Neural-network predictions for known or invented materials (not simulated directly).

## bcc elemental antimony, Mg at infinite dilution
ML-r2SCAN meta-GGA results
solution energy relative to the elemental solute: -0.51 eV

## orthorhombic thallium gallium molybdenum oxide Tl2Ga4MoO10 (Ibam, orthorhombic), (110) surface, from the bulk band edges
ML-r2SCAN meta-GGA results
VBM depth below vacuum: 6.65 eV

## cubic lithium copper titanium selenide LiCu3TiSe4 (P-43m, cubic)
ML-r2SCAN+rVV10 results
mean κ_lat at 300 K with no phonon–isotope scattering (r2SCAN phonon BTE): 4.5 W/(m·K)

## MoSb2 (Pnma), (001) surface
an ML model of the study of adsorption in HSE06+D4 (starting from r2SCAN's structures) results
HSE06-D4 E_ad of H: -0.46 eV